Estimates, from a fitted model

# ML-estimated hardness H [GPa]
MnAu0.25Pt0.75 3.71
Fe0.96Co0.04As 5.4
Nb0.89Ru0.11 3.59
Fe1 Ge1 Rh2 (Fm-3m) 4.86
Na2PdO8 1.74
O1 Sn3 1.71
Cs2Al2GeTe3Se3 1.83
B14 Co5 Cr1 Mg2 Yb2 16.8